Neural-network predictions for materials that may not exist (not calculations).

Task: estimate the ML-HSE result for S₀.₃₂Se₀.₃₁Si₀.₂₅As₀.₀₉Ga₀.₀₃ glass (remark: a learned potential made the glass).
Answer: predicted band gap excluding tail states 2.93 eV

Q: What does ML-HSE give for silicon tantalum yttrium oxynitride glass (Si₀.₆₄Ta₀.₂₉Y₀.₀₇O₁.₀₅₅N₀.₇₀₃) (remark: a learned potential made the glass)?
A: The predicted band gap including tail states is 3.39 eV.

Q: What does ML-r²SCAN give for amorphous Ga85Al15 oxide (remark: a learned potential made the glass)?
A: The predicted band gap including tail states is 3.22 eV.

Task: estimate the ML-r²SCAN+D3 result for Se₀.₅₁Te₀.₂₂Sb₀.₁₇Si₀.₁ glass (remark: a learned potential made the glass).
Answer: predicted band gap excluding tail states 1.33 eV

Task: estimate the ML-r²SCAN+D3 result for Te₀.₇₆Si₀.₁₅Ga₀.₀₉ glass (remark: a learned potential made the glass).
Answer: predicted band gap excluding tail states 1.07 eV

Task: estimate the ML-r²SCAN+D3 result for Ga₀.₅₉Ge₀.₁₉Te₀.₁₄As₀.₀₈ glass (remark: a learned potential made the glass).
Answer: predicted band gap excluding tail states 1.44 eV

Q: What does ML-HSE give for Al₀.₇₂Si₀.₂₁Ti₀.₀₇Ox glass (remark: a learned potential made the glass)?
A: The predicted band gap including tail states is 4.57 eV.

Q: What does ML-HSE give for silicon titanium oxynitride glass (Si₀.₅₁Ti₀.₄₉O₁.₀₆₃N₀.₆₂₄) (remark: a learned potential made the glass)?
A: The predicted band gap including tail states is 2.88 eV.

Task: estimate the ML-r²SCAN result for Si₀.₅₇Ta₀.₄₃Ox glass (remark: a learned potential made the glass).
Answer: predicted band gap including tail states 4.04 eV

Q: What does ML-HSE give for Se₀.₃₂Ga₀.₂₈Te₀.₂₃As₀.₁₇ glass (remark: a learned potential made the glass)?
A: The predicted band gap excluding tail states is 1.89 eV.

Task: estimate the ML-r²SCAN+D3 result for S₀.₇₆Te₀.₁₃Si₀.₁₁ glass (remark: a learned potential made the glass).
Answer: predicted band gap excluding tail states 1.80 eV

Q: What does ML-HSE give for amorphous As30Se57S13 (remark: a learned potential made the glass)?
A: The predicted band gap excluding tail states is 2.23 eV.

Task: estimate the ML-HSE result for amorphous Ge9Si13Se78 (remark: a learned potential made the glass).
Answer: predicted band gap excluding tail states 2.48 eV

Q: What does ML-HSE give for Mg₀.₅₇Y₀.₃₂Si₀.₁₁Ox glass (remark: a learned potential made the glass)?
A: The predicted band gap including tail states is 4.84 eV.

Task: estimate the ML-r²SCAN+D3 result for Se₀.₅₁Ge₀.₃₆As₀.₁₃ glass (remark: a learned potential made the glass).
Answer: predicted band gap excluding tail states 1.49 eV

Task: estimate the ML-HSE result for Se₀.₄₉Ge₀.₄₄Ga₀.₀₇ glass (remark: a learned potential made the glass).
Answer: predicted band gap excluding tail states 1.84 eV

Task: estimate the ML-HSE result for Te₀.₇₂As₀.₁Ge₀.₀₉Si₀.₀₉ glass (remark: a learned potential made the glass).
Answer: predicted band gap excluding tail states 1.37 eV

Q: What does ML-r²SCAN+D3 give for amorphous In25Sb10Ge4S61 (remark: a learned potential made the glass)?
A: The predicted band gap excluding tail states is 2.00 eV.

Task: estimate the ML-HSE result for Si₀.₅₄Sr₀.₂₅Ti₀.₁₂Sc₀.₀₉Ox glass (remark: a learned potential made the glass).
Answer: predicted band gap including tail states 4.77 eV

Task: estimate the ML-r²SCAN+D3 result for Ge₀.₅₃S₀.₄₂Si₀.₀₅ glass (remark: a learned potential made the glass).
Answer: predicted band gap excluding tail states 1.45 eV

Task: estimate the ML-r²SCAN result for Si₀.₅₄Y₀.₄₆Ox glass (remark: a learned potential made the glass).
Answer: predicted band gap including tail states 4.67 eV

Q: What does ML-HSE give for S₀.₅₈Ge₀.₃₁Sb₀.₁₁ glass (remark: a learned potential made the glass)?
A: The predicted band gap excluding tail states is 2.56 eV.

Task: estimate the ML-HSE result for S₀.₅₂Ge₀.₃As₀.₁₈ glass (remark: a learned potential made the glass).
Answer: predicted band gap excluding tail states 2.40 eV

Q: What does ML-HSE give for S₀.₇₇Se₀.₂₃ glass (remark: a learned potential made the glass)?
A: The predicted band gap excluding tail states is 3.04 eV.

Task: estimate the ML-HSE result for amorphous Si86Ti7Ta7 oxide (remark: a learned potential made the glass).
Answer: predicted band gap including tail states 5.43 eV

Q: What does ML-HSE give for Ta₀.₅₅Y₀.₃₆Si₀.₀₉Ox glass (remark: a learned potential made the glass)?
A: The predicted band gap including tail states is 4.91 eV.

Q: What does ML-r²SCAN+D3 give for amorphous Si23Te77 (remark: a learned potential made the glass)?
A: The predicted band gap excluding tail states is 1.20 eV.

Task: estimate the ML-HSE result for Se₀.₈₇Ge₀.₀₈S₀.₀₅ glass (remark: a learned potential made the glass).
Answer: predicted band gap excluding tail states 2.31 eV

Task: estimate the ML-HSE result for La₀.₇₁Si₀.₂₉Ox glass (remark: a learned potential made the glass).
Answer: predicted band gap including tail states 5.30 eV

Task: estimate the ML-r²SCAN result for amorphous Ta74Si26 oxynitride with 14% N (remark: a learned potential made the glass).
Answer: predicted band gap including tail states 2.94 eV

Q: What does ML-r²SCAN give for silicon yttrium lanthanum oxynitride glass (Si₀.₈Y₀.₁₁La₀.₀₉O₁.₅₀₂N₀.₂₆₅) (remark: a learned potential made the glass)?
A: The predicted band gap including tail states is 3.74 eV.

Task: estimate the ML-HSE result for amorphous Mg45Al39Ti12As4 oxide (remark: a learned potential made the glass).
Answer: predicted band gap including tail states 4.66 eV